According to ML-r2SCAN+rVV10, Al8CuTe16W3Au4 [Cmc21] has a formation energy per atom of -0.24 eV/atom.

According to ML-r2SCAN with HSE06 band edges, Zn on W's site in Ca2ZnWO6 [P21/c] (remark: further charges may be stable) has an E(0/1−) - E_VBM of 1.24 eV.

At the ML-r2SCAN+rVV10 level, KNaIrTe2 [Cmc21] shows a formation energy per atom of -0.61 eV/atom.

According to ML-r2SCAN+rVV10, I-42d ZnGeP2(110) on P63mc ZnO(10-10) (remark: this method failed a lab check) has an ideal work of separation of 1.27 J m-2.

According to ML-r2SCAN, Sc4PdNiAl2 [R-3m] has a K0 of 98 GPa.

According to ML-r2SCAN, TlSbO3 [C2/m] (remark: without LO-TO splitting) has a highest optical phonon frequency at Γ of 716 cm-1.

At the ML-r2SCAN+rVV10 with HSE06 band edges level, the ZnF2(100)/Re(0001) interface shows a Schottky barrier to the conduction band of 1.96 eV.

According to ML-r2SCAN, NaSr4SiS4 [Pban] has a formation energy per atom of -1.93 eV/atom.

According to ML-r2SCAN+rVV10 with HSE06 band edges, a lanthanum interstitial (La_i) in LaYSe3 [Cmcm] (remark: further charges may be stable) has an E(1+/0) - E_VBM of 1.05 eV.

At the ML-r2SCAN level, a neutral vacancy on the nitrogen sublattice (V_N) in GaBN2 [I-42d] (nitrogen-rich environment) shows an energy of formation of 4.64 eV.

At the ML-r2SCAN level, Co3Ga4Ge3 [Im-3m] shows a K0 of 126 GPa.

At the ML-r2SCAN0 level, AgCd2F5 [Cmcm] shows an electronic contribution to the dielectric constant of 2.33.